formula  space group  theory  result
MgCaAs2O7  C2  ML-HSE  electronic contribution to the dielectric constant 2.91
AlSnAsO4  No. 1  ML-r²SCAN  optical dielectric constant calculated with r2SCAN 4.38
SrZn2Y6O12  No. 162  ML-r²SCAN  electronic contribution to the dielectric constant 3.98
Ca4YSc3Ag4Se12  P1  ML-r²SCAN  optical dielectric constant calculated with r2SCAN 7.63
Cd8Te3Se4S  No. 7  ML-r2SCANh  electronic contribution to the dielectric constant 6.36
Ba15Sn12Se26S13  No. 1  ML-HSEsol  electronic contribution to the dielectric constant 5.47
cubic antiperovskite Na3OBr  -  ML-HSE  electronic contribution to the dielectric constant 2.84
Ge19S22  No. 38  ML-r2SCAN and PBEsol+U  electronic contribution to the dielectric constant 11.3
Ba2Mn3CdB6O18  No. 146  ML-r²SCAN  electronic contribution to the dielectric constant 4.52
BiO2  No. 15  ML-r2SCANh  electronic contribution to the dielectric constant 5.71
Ca3SmGaS6  No. 167  ML-r2SCAN and r2SCAN+rVV10  electronic contribution to the dielectric constant 5.75
CaFeON  No. 4  ML-HSE  electronic contribution to the dielectric constant 5.36
Co2VO5  C2/c  ML-r2SCAN+U and HSE06  electronic contribution to the dielectric constant 5.91
RbHf4Ta2N9  Cmcm  ML-HSE  electronic contribution to the dielectric constant 5.78
Sr3SnS5  No. 62  ML-r2SCAN and r2SCAN+rVV10  electronic contribution to the dielectric constant 4.93
Zn2SnSe4  I-4  ML-r2SCAN and r2SCAN+rVV10  electronic contribution to the dielectric constant 7.39